Estimated by a model fitted to DFT

At the ML-predicted HSE06 level, a defect pair of In-site Be and Fe in an interstitial position (Be$_\text{In}$–Fe$_\text{i}$) in bixbyite In$_2$O$_3$ shows an association energy for neutral defects (positive means attraction) of 2.72 eV. At the estimated HSE06 level, a defect pair of C-site Bi and Si-site Ti (BiC–TiSi) in 4H-SiC shows an association energy for Bi$_\text{C}^{1+}$ + Ti$_\text{Si}^{0}$ ⇌ (Bi$_\text{C}$–Ti$_\text{Si}$)$^{1+}$ (positive means attraction) of 0.75 eV. According to estimated HSE06, a defect pair of O-site As and Hf-site Sc (AsO–ScHf) in ferroelectric orthorhombic HfO$_2$ has an association energy for As$_\text{O}^{1-}$ + Sc$_\text{Hf}^{1-}$ ⇌ (As$_\text{O}$–Sc$_\text{Hf}$)$^{2-}$ (positive means attraction) of -0.11 eV. At the estimated HSE06 level, a defect pair of O-site As and Al-site Zn (AsO–ZnAl) in sapphire (Al$_2$O$_3$) shows an association energy for neutral defects (positive means attraction) of 2.58 eV. At the ML-predicted HSE06 level, a defect pair of P-site Cl and K in an interstitial position (Cl$_\text{P}$–K$_\text{i}$) in ZB InP shows an association energy for Cl$_\text{P}^{0}$ + K$_\text{i}^{1+}$ ⇌ (Cl$_\text{P}$–K$_\text{i}$)$^{1+}$ (positive means attraction) of 0.15 eV. According to ML-HSE06, a defect pair of a native Ga interstitial and Ni in an interstitial position (Ga$_\text{i}$–Ni$_\text{i}$) in wurtzite GaN has an association energy for neutral defects (positive means attraction) of 0.76 eV. According to ML-estimated HSE06, Ga on Zr's site next to interstitial Mn in HfZrO4 in Pc (an ordered alloy) has an association energy for Ga$_\text{Zr}^{0}$ + Mn$_\text{i}^{5+}$ ⇌ (Ga$_\text{Zr}$–Mn$_\text{i}$)$^{5+}$ (positive means attraction) of 1.57 eV. At the estimated HSE06 level, a defect pair of Ge-site Be and Ge-site Li (BeGe–LiGe) in argutite (GeO$_2$) shows an association energy for Be$_\text{Ge}^{2-}$ + Li$_\text{Ge}^{2-}$ ⇌ (Be$_\text{Ge}$–Li$_\text{Ge}$)$^{4-}$ (positive means attraction) of -0.76 eV. At the ML-predicted HSE06 level, a defect pair of Si-site K and K in an interstitial position (K$_\text{Si}$–K$_\text{i}$) in alpha-quartz SiO$_2$ shows an association energy for K$_\text{Si}^{3-}$ + K$_\text{i}^{1+}$ ⇌ (K$_\text{Si}$–K$_\text{i}$)$^{2-}$ (positive means attraction) of 3.07 eV. According to ML-predicted HSE06, a defect pair of N at a substitutional site and Sc at a substitutional site (NSi–ScSi) in diamond cubic Si has an association energy for N$_\text{Si}^{1+}$ + Sc$_\text{Si}^{1-}$ ⇌ (N$_\text{Si}$–Sc$_\text{Si}$)$^{0}$ (positive means attraction) of 2.02 eV. At the surrogate HSE06 level, C on Zr's site next to Sr on Zr's site in monoclinic ZrO2 in P21/c shows an association energy for C$_\text{Zr}^{2-}$ + Sr$_\text{Zr}^{2-}$ ⇌ (C$_\text{Zr}$–Sr$_\text{Zr}$)$^{4-}$ (positive means attraction) of 0.09 eV. At the ML-estimated HSE06 level, a defect pair of F in an interstitial position and O in an interstitial position (F$_\text{i}$–O$_\text{i}$) in 2H-WS$_2$ shows an association energy for neutral defects (positive means attraction) of 0.37 eV. At the surrogate HSE06 level, a defect pair of Cd-site Ag and Cd-site Na (AgCd–NaCd) in zinc-blende CdTe shows an association energy for neutral defects (positive means attraction) of 0.17 eV. At the estimated HSE06 level, a defect pair of Ge at a substitutional site and Sc at a substitutional site (GeC–ScC) in diamond (C) shows an association energy for n-type limit, E$_F$ = E$_c$ (positive means attraction) of -2 eV. At the ML-HSE06 level, a defect pair of Ga-site Ag and Li in an interstitial position (Ag$_\text{Ga}$–Li$_\text{i}$) in monoclinic Ga$_2$O$_3$ shows an association energy for neutral defects (positive means attraction) of 3.52 eV. According to ML-estimated HSE06, a defect pair of La-site C and Al-site Si (CLa–SiAl) in rhombohedral LaAlO$_3$ has an association energy for C$_\text{La}^{4-}$ + Si$_\text{Al}^{1+}$ ⇌ (C$_\text{La}$–Si$_\text{Al}$)$^{3-}$ (positive means attraction) of 0.91 eV. At the ML-HSE06 level, a defect pair of Zn-site Mg and O-site Si (MgZn–SiO) in B4 ZnO shows an association energy for neutral defects (positive means attraction) of -0.36 eV. At the estimated HSE06 level, a defect pair of Ca-site P and Be in an interstitial position (P$_\text{Ca}$–Be$_\text{i}$) in alpha-CaF$_2$ shows an association energy for n-type limit, E$_F$ = E$_c$ (positive means attraction) of 2.52 eV. According to ML-predicted HSE06, a defect pair of Te at a substitutional site and K in an interstitial position (Te$_\text{Ge}$–K$_\text{i}$) in diamond-cubic Ge has an association energy for Te$_\text{Ge}^{2+}$ + K$_\text{i}^{1+}$ + 2 e⁻ ⇌ (Te$_\text{Ge}$–K$_\text{i}$)$^{1+}$ (positive means attraction) of 0.07 eV. At the ML-predicted HSE06 level, a defect pair of As-site Te and K in an interstitial position (Te$_\text{As}$–K$_\text{i}$) in cubic GaAs shows an association energy for n-type limit, E$_F$ = E$_c$ (positive means attraction) of -0.2 eV. At the ML-predicted HSE06 level, a defect pair of Y-site Cu and Y-site Zn (CuY–ZnY) in cubic Y$_2$O$_3$ in Ia-3, cubic shows an association energy for Cu$_\text{Y}^{1+}$ + Zn$_\text{Y}^{1+}$ ⇌ (Cu$_\text{Y}$–Zn$_\text{Y}$)$^{2+}$ (positive means attraction) of 0.85 eV. According to ML-HSE06, Li on Mo's site next to W on Mo's site in 2H-MoS2 in P63/mmc has an association energy for Li$_\text{Mo}^{0}$ + W$_\text{Mo}^{0}$ ⇌ (Li$_\text{Mo}$–W$_\text{Mo}$)$^{0}$ (positive means attraction) of 0.05 eV. According to estimated HSE06, Ge on Al's site next to interstitial K in wurtzite AlN in P63mc has an association energy for Ge$_\text{Al}^{1-}$ + K$_\text{i}^{1+}$ + e⁻ ⇌ (Ge$_\text{Al}$–K$_\text{i}$)$^{1-}$ (positive means attraction) of 1.32 eV. According to ML-estimated HSE06, a defect pair of Ga-site In and O in an interstitial position (In$_\text{Ga}$–O$_\text{i}$) in zinc-blende GaP has an association energy for p-type limit, E$_F$ = E$_v$ (positive means attraction) of -0.04 eV. According to ML-estimated HSE06, a defect pair of Ti-site In and O-site Te (InTi–TeO) in anatase TiO$_2$ in I4$_1$/amd, tetragonal has an association energy for In$_\text{Ti}^{1-}$ + Te$_\text{O}^{6+}$ ⇌ (In$_\text{Ti}$–Te$_\text{O}$)$^{5+}$ (positive means attraction) of 0.9 eV. According to estimated HSE06, a defect pair of Mg-site Li and F in an interstitial position (Li$_\text{Mg}$–F$_\text{i}$) in rock-salt MgO has an association energy for neutral defects (positive means attraction) of 1.6 eV. According to ML-predicted HSE06, a defect pair of Si-site C and Si-site Y (CSi–YSi) in beta-Si$_3$N$_4$ in P6$_3$/m, hexagonal has an association energy for neutral defects (positive means attraction) of 1.55 eV. According to ML-estimated HSE06, Cl on As's site next to a vacancy of Ga in CuAu-I ordered InGaAs2 in P-4m2 (an ordered alloy) has an association energy for p-type limit, E$_F$ = E$_v$ (positive means attraction) of 1.83 eV. At the estimated HSE06 level, a defect pair of Si-site Pd and H in an interstitial position (Pd$_\text{Si}$–H$_\text{i}$) in zinc-blende SiGe (chemically ordered alloy) shows an association energy for p-type limit, E$_F$ = E$_v$ (positive means attraction) of 0.52 eV. According to ML-estimated HSE06, a defect pair of Sn-site B and F in an interstitial position (B$_\text{Sn}$–F$_\text{i}$) in rutile SnO$_2$ in P4$_2$/mnm, tetragonal has an association energy for B$_\text{Sn}^{0}$ + F$_\text{i}^{0}$ ⇌ (B$_\text{Sn}$–F$_\text{i}$)$^{0}$ (positive means attraction) of 1.4 eV.